Q: What does ML-r2SCAN+U give for ScCo$_2$BiO$_6$ in R3c (absolute temperature 300 K)?
A: The median phonon scattering time for heat-carrying modes is 24 ps.

Q: What does ML-r2SCAN+U+rVV10 give for Cs$_2$SnMnBr$_6$ in R-3?
A: The estimated energy gap including spin-orbit interaction is 2.5 eV.

Q: What does ML-r2SCAN meta-GGA give for FeInSn in P4/nmm?
A: The DOS(E$_F$) (with SOC) is 0.43 per eV per atom.

Task: estimate the ML-r2SCAN meta-GGA result for OCa6Mg2 in P-62m.
Answer: imaginary part of the interband dielectric function at 1 eV 18

Q: What does ML-r2SCAN+rVV10 give for a cubic MgAg (110)/monoclinic GaTe (20-1) junction?
A: The smallest cross-interface atomic separation is 2.9 Å.

Task: estimate the ML-r2SCAN+rVV10 result for C$_{16}$H$_{12}$Ge$_2$NiO$_5$ in P-1.
Answer: Ranganathan–Ostoja-Starzewski anisotropy index 5

Task: estimate the ML-r2SCAN meta-GGA result for Ca$_6$Ni$_5$Au in Immm.
Answer: imaginary part of the interband dielectric function at 1 eV 37

Task: estimate the ML-HSE06 hybrid DFT result for Ag$_2$MnZr$_2$S$_6$ in C2/m.
Answer: estimated energy gap including spin-orbit interaction 1.7 eV

Q: What does ML-r2SCAN+rVV10 with HSE06 band edges give for the point defect Mg$_{\mathrm{In}}$ in Ba$_2$BiInS$_5$ in Cmc2$_1$ (under the most favorable growth conditions for the defect) (remark: further charges may be stable)?
A: The formation energy (charge -1, Fermi level at VBM) is 1.2 eV.

Q: What does ML-r2SCAN meta-GGA give for Mg$_3$Ti$_6$Mn$_{24}$Ga$_{31}$As$_3$Rh$_7$ in R3?
A: The cohesive energy of the solid is 3.7 eV atom⁻¹.

Q: What does ML-r2SCAN shifted to the HSE06 gap give for MgTeO$_4$ in Pnc2?
A: The birefringence value (Δn) at λ = 589 nm is 0.07.

Q: What does ML-r2SCAN meta-GGA give for TaNbMo2 in P4/mmm?
A: The E$_{coh}$ with spin-orbit coupling is 6.5 eV atom⁻¹.